Approximate values from a learned model for possibly hypothetical materials (not simulated directly)

## a-Fe41Co17B42 (at.%)
ML-r²SCAN results
remark: a learned potential made the glass
average coordination number: 11.6

## a-Si69N31 (mass density 2.815 g cm⁻³)
ML-r²SCAN+rVV10 results
remark: a learned potential made the glass; the potential biases the coordination
average coordination number: 3.7

## amorphous Ge66Sn13Te21
ML-r²SCAN+rVV10 results
remark: a learned potential made the glass
average coordination number: 3.6

## a-Li52Se44S4 (at.%)
ML-r²SCAN+rVV10 results
remark: a learned potential made the glass
average coordination number: 4.8

## Ni61Zr39 amorphous alloy (at.%)
ML-r²SCAN results
remark: a learned potential made the glass
average coordination number: 12.0

## Co79Mo3B18 amorphous alloy (at.%)
ML-r²SCAN results
remark: a learned potential made the glass
average coordination number: 12.2

## Fe45Ni23Ga17B15 amorphous alloy (at.%)
ML-r²SCAN results
remark: a learned potential made the glass
average coordination number: 12.0

## a-H5N95 (mass density 3.220 g cm⁻³)
ML-r²SCAN+rVV10 results
remark: a learned potential made the glass; the potential biases the coordination
average coordination number: 3.6

## Fe65B19P16 amorphous alloy (at.%)
ML-r²SCAN results
remark: a learned potential made the glass
average coordination number: 11.5

## Sn74Ga26 amorphous alloy (at.%)
ML-r²SCAN+rVV10 results
remark: a learned potential made the glass
average coordination number: 5.0

## La49Ti43P8 amorphous alloy (at.%)
ML-r²SCAN results
remark: a learned potential made the glass
average coordination number: 11.5

## a-Ag31Si37S32 (at.%)
ML-r²SCAN+rVV10 results
remark: a learned potential made the glass
average coordination number: 4.9

## Sn61Ge28Si11 amorphous alloy (at.%)
ML-r²SCAN+rVV10 results
remark: a learned potential made the glass
average coordination number: 4.6

## Ti73Ni27 amorphous alloy (at.%)
ML-r²SCAN results
remark: a learned potential made the glass
average coordination number: 12.3

## Fe66Cu34 amorphous alloy (at.%)
ML-r²SCAN results
remark: a learned potential made the glass
average coordination number: 12.5

## a-Ge27As8S65 (at.%)
ML-r²SCAN+rVV10 results
remark: a learned potential made the glass
average coordination number: 2.6

## amorphous Hf50Ge50 at 1.994 g/cm³
ML-r²SCAN+rVV10 results
remark: a learned potential made the glass; the potential biases the coordination
average coordination number: 6.5

## Fe29Co28Mo11B32 amorphous alloy (at.%)
ML-r²SCAN results
remark: a learned potential made the glass
average coordination number: 11.8

## a-Ge25Si39Se36 (at.%)
ML-r²SCAN+rVV10 results
remark: a learned potential made the glass
average coordination number: 3.3

## a-C70B30 (mass density 2.718 g cm⁻³)
ML-r²SCAN+rVV10 results
remark: a learned potential made the glass; the potential biases the coordination
average coordination number: 3.8

## a-Ta16As26Te42S16 (at.%)
ML-r²SCAN+rVV10 results
remark: a learned potential made the glass
average coordination number: 3.4

## a-La30B48H22 (at.%, mass density 2.102 g cm⁻³)
ML-r²SCAN+rVV10 results
remark: a learned potential made the glass; the potential biases the coordination
average coordination number: 6.3

## a-Ga33P67 (at.%)
ML-r²SCAN results
remark: a learned potential made the glass
average coordination number: 4.2

## a-Sb23Se47S30 (at.%)
ML-r²SCAN+rVV10 results
remark: a learned potential made the glass
average coordination number: 2.3

## a-Ge39Sb24Se37 (at.%)
ML-r²SCAN+rVV10 results
remark: a learned potential made the glass
average coordination number: 3.1

## a-C20H10N22Si48 (mass density 2.408 g cm⁻³)
ML-r²SCAN+rVV10 results
remark: a learned potential made the glass; the potential biases the coordination
average coordination number: 3.7

## Fe60Na17Mo15C8 amorphous alloy (at.%)
ML-r²SCAN results
remark: a learned potential made the glass
average coordination number: 11.4

## a-Ge5Si32Te16Se47 (at.%)
ML-r²SCAN+rVV10 results
remark: a learned potential made the glass
average coordination number: 2.7

## Mo81P19 amorphous alloy (at.%)
ML-r²SCAN results
remark: a learned potential made the glass
average coordination number: 12.3

## Co45Fe35Nb7Si13 amorphous alloy (at.%)
ML-r²SCAN results
remark: a learned potential made the glass
average coordination number: 12.6

## a-C18H57N16Si9 (mass density 2.481 g cm⁻³)
ML-r²SCAN+rVV10 results
remark: a learned potential made the glass; the potential biases the coordination
average coordination number: 3.9

## amorphous Ge29Sb5S51Se15
ML-r²SCAN+rVV10 results
remark: a learned potential made the glass
average coordination number: 2.6